Rough figures, taken from calculations and perturbed at random

Compound  Case  Theory  Remark  Result
HfO2  H in interstitial configuration, q = +1, monoclinic  approximate r2SCAN  -  long-range migration barrier (within the (1 0 0) plane) 0.73 eV
TiO2  Ge_i carrying total charge +4, rutile  approximate r2SCAN  The test that the top is a first-order saddle didn't settle  migration barrier (along [0 0 1]) 0.63 eV
diamond  interstitial B atoms in charge state -1, unpaired electrons: 2  approximate r2SCAN  -  rate-limiting migration barrier (in all three dimensions) 4.21 eV